Surrogate-model predictions

Crystal; System; Theory; Remark; Result
monoclinic HfO2; Mo on Hf's site next to Zr on Hf's site; surrogate HSE06; -; binding energy of the complex formed via Mo_Hf(+1) + Zr_Hf(0) → Mo_Hf–Zr_Hf(+1) -0.02 eV
fluorite CaF2; Y on Ca's site next to a vacancy of Ca; ML-predicted HSE06; shallow levels aren't counted; charge transition level (+1/0) below the conduction band minimum 8.1 eV